Approximate values from a learned model for known or invented materials (not simulated directly)

According to ML-r2SCAN+rVV10, the MgF2 (100)/Bi (0001) interface (remark: this method failed a lab check) has a work of separation of 0.19 J/m². According to ML-r2SCAN+rVV10, the graphite-structured C (0001)/Pt (001) interface (remark: this method failed a lab check) has a work of separation of 0.61 J/m². At the ML-r2SCAN+rVV10 level, the zinc blende-structured BN (110)/Tl (0001) interface (remark: this method failed a lab check) shows a work of separation of 0.41 J/m². According to ML-r2SCAN+rVV10, the Al-ended Ti2AlN (0001)/Ir (001) interface (remark: this method failed a lab check) has a work of separation of 5.62 J/m². At the ML-r2SCAN+rVV10 level, the LiF (001)/Be (0001) interface (remark: this method failed a lab check) shows a work of separation of 0.23 J/m². At the ML-r2SCAN+rVV10 level, Li(110) on WSi2(101) (molybdenum disilicide structure) (remark: this method failed a lab check) shows a work of separation of 2.39 J/m². At the ML-r2SCAN+rVV10 level, the Mo2N (101)/AgMg (110) interface (remark: this method failed a lab check) shows a work of separation of 2.29 J/m². At the ML-r2SCAN+rVV10 level, the YSi (010)/Al (001) interface (remark: this method failed a lab check) shows a work of separation of 1.96 J/m². According to ML-r2SCAN+rVV10, the O-ended PtCoO2 (01−11)/K (110) interface (remark: this method failed a lab check) has a work of separation of 1.66 J/m². According to ML-r2SCAN+rVV10, the Ta2O5 (100)/Sc (0001) interface (remark: this method failed a lab check) has a work of separation of 3.34 J/m². At the ML-r2SCAN+rVV10 level, the TiN (001)/Y (0001) interface (remark: this method failed a lab check) shows a work of separation of 2.30 J/m². At the ML-r2SCAN+rVV10 level, the YAlO3 (100)/Zn (0001) interface (remark: this method failed a lab check) shows a work of separation of 0.82 J/m². At the ML-r2SCAN+rVV10 level, the Ta-ended TaB2 (0001)/Cu (001) interface (remark: this method failed a lab check) shows a work of separation of 4.46 J/m². At the ML-r2SCAN+rVV10 level, the Ta-ended Ta2N (10−11)/Sn (100) interface (remark: this method failed a lab check) shows a work of separation of 3.28 J/m². At the ML-r2SCAN+rVV10 level, the TaB (111)/Ti (0001) interface (remark: this method failed a lab check) shows a work of separation of 5.03 J/m². At the ML-r2SCAN+rVV10 level, the diamond-structured C (110)/TiAl (101) interface (remark: this method failed a lab check) shows a work of separation of 5.09 J/m². At the ML-r2SCAN+rVV10 level, RuAl(110) on TiAl-ended Ti3AlN(111) (antiperovskite structure) (remark: this method failed a lab check) shows a work of separation of 5.04 J/m². According to ML-r2SCAN+rVV10, Ta(110) on Pd2Si(0001) (Fe2P structure) (remark: this method failed a lab check) has a work of separation of 3.89 J/m². According to ML-r2SCAN+rVV10, the baddeleyite-structured ZrO2 (111)/Bi (0001) interface (remark: this method failed a lab check) has a work of separation of 0.35 J/m². According to ML-r2SCAN+rVV10, the rutile-structured TiO2 (110)/K (110) interface (remark: this method failed a lab check) has a work of separation of 1.50 J/m². At the ML-r2SCAN+rVV10 level, the BaSO4 (001)/TiAl (101) interface (remark: this method failed a lab check) shows a work of separation of 0.58 J/m². At the ML-r2SCAN+rVV10 level, the MgAl2O4 (001)/W (110) interface (remark: this method failed a lab check) shows a work of separation of 0.97 J/m². At the ML-r2SCAN+rVV10 level, the V-ended V3Si (111)/NiAl (110) interface (remark: this method failed a lab check) shows a work of separation of 3.48 J/m². At the ML-r2SCAN+rVV10 level, the Ni2B (101)/Ba (110) interface (remark: this method failed a lab check) shows a work of separation of 2.38 J/m².